Estimates, from a fitted model

For each compound: ML-estimated band gap [eV]; ML-estimated bulk modulus [GPa]; ML-estimated average volume per atom [Å³]
Cu₅NBr₂: 1.90, 56, 17.85
Bi₂GaTe₂Cl₄Br: 1.49, 24.6, 30.8
Y₃Si₂S₈Br₀.₉₅O₀.₀₅: 3.01, 52, 22.4
Cu₃AsPt₂F₁₉: 2.57, 29.4, 12.93
GaSb₀.₈P₀.₂: 0.87, 64, 26.6
BrOY (#129): 5.76, 44.3, 20.1
Cs₇Mn₂Sb₂Cl₂₁: 2.74, 13.4, 30.4
RbAsS₃: 2.38, 13.4, 27.9